The (221) surface of SrCa3Te4 [Pm-3m] was studied in ML-DFT-r2SCAN, where its ionisation energy equals 4.7 eV.
a ZrSi2/ZnTe(110) Schottky contact was studied in ML-r2SCAN with HSE06 band edges (remark: this method failed a lab check), where its Schottky barrier height for electrons equals 1.0 eV.
the InxGa1−xAs (x = 0.875)–In0.125Ga0.875As0.75Sb0.25 heterointerface on GaAs0.4375Sb0.5625(110) was studied in ML-HSE06 + SOC (remark: this method failed a lab check), where its barrier height for holes going from the first layer to the second layer equals -0.1 eV.
Copper vacancy hopping in Cu2V4O9 [C2/c] (ion charge: 3, path: the easiest) was studied in ML-r2SCAN on a learned potential's paths, where its migration barrier equals 0.5 eV.
Within ML-DFT-r2SCAN, glassy Al60Ti21Zr19 (at.%) (remark: a learned potential made the glass) is found to have a density (d) of 4.3 g/cm3.
Within ML-r2SCAN+rVV10, Sc2Pd5Bi3 [P3m1] is found to have a plasma energy of 2.9 eV.
the Ni(Ti) alloy at 500 K was studied in ML-DFT-r2SCAN, where its Gibbs energy of GB segregation equals -0.4 eV.
Hydrogen in an interstitial position in AlSiTe3 [R-3] was studied in an ML model of the study of a defect (r2SCAN+rVV10, against HSE06's band edges) (remark: further charges may be stable), where its defect formation energy for a midgap Fermi level, minimized over the allowed atomic chemical potentials equals 1.6 eV.
Within ML-r2SCAN+rVV10 with HSE06 band edges, cubic SrN2O6(110) grown on zinc-blende AlSb(111)B is found to have a barrier height for holes going from the film to the substrate of -4.8 eV.
Within an ML model of a dielectric-dependent hybrid + SOC, the β-(InxGa1−x)2O3 (x = 0.125)–β-Al0.25In0.5Ga1.25O3 heterointerface on β-Al1.25Ga0.75O3(010) (remark: this method failed a lab check) is found to have a barrier height for holes going from the first layer to the second layer of -0.2 eV.
(In2O3)0.558(Al2O3)0.288(Ga2O3)0.077(SnO2)0.077 glass was studied in ML-r2SCAN+rVV10 (remark: a learned potential made the glass), where its Young's modulus (Y) equals 117 GPa.
Ba2CaCl4F2 [C2/m] was studied in ML-r2SCAN+rVV10, where its predicted E_gap equals 5.7 eV.
Sulfur at the fluorine position in silver tetrafluoroaurate (AgAuF4) [I4/mcm] was studied in ML-r2SCAN with HSE06 band edges (remark: further charges may be stable), where its (+1/0) level relative to the valence band maximum equals 0.7 eV.
Within ML-HSE06 + SOC, the CdSe–GaSb heterointerface on MgSe0.1875Te0.8125(110) (remark: this method failed a lab check) is found to have a barrier height for electrons going from the first layer to the second layer of 0.5 eV.
a film of Al2Be2O5 on InSb was studied in ML-r2SCAN with hybrid band edges (remark: a learned potential made the glass; this method failed a lab check), where its barrier height for electrons going from the semiconductor to the insulator equals 3.9 eV.
Within ML-DFT-HSE06, a Nb3Te2MoO12(021) slab [Pnnm] (from the bulk band edges) is found to have an ionisation energy of 6.0 eV.
Within ML-r2SCAN+rVV10, K5CuP2 [P6_3/mmc] (remark: without LO-TO splitting) is found to have a highest phonon wavenumber at q = 0 (without LO–TO splitting) of 366 cm⁻¹.
Within ML-DFT-r2SCAN, a MgZr2Te3(10-11) slab [R-3m] is found to have a workfunction of 3.6 eV.
Within ML-r2SCAN+rVV10, MgBeTe2 [I-42d] (temperature: 300) is found to have an isotopically pure average lattice thermal conductivity at 300 K (r2SCAN, BTE) of 17 W/m·K.
MgGa3Ag3Pt2 [Ama2] was studied in ML-DFT-r2SCAN, where its resistivity ρ at 300 K equals 15 μΩ cm.
Cl on O's site in Rb5SbO5 [C2] was studied in ML-DFT-HSE06 (remark: further charges may be stable), where its (+1/0) level relative to the valence band maximum equals 2.3 eV.
As56Sb6Se17S21 glass (at.%) was studied in ML-r2SCAN+D3 (remark: a learned potential made the glass), where its predicted band gap excluding tail states equals 1.5 eV.
Sr2Al2SiO7 [P2_1] was studied in ML-DFT-r2SCAN, where its εs equals 8.
Within ML-r2SCAN+rVV10, N58Si25H17 glass (density 2.530 g/cm³) (remark: a learned potential made the glass) is found to have a Young's modulus (Y) of 189 GPa.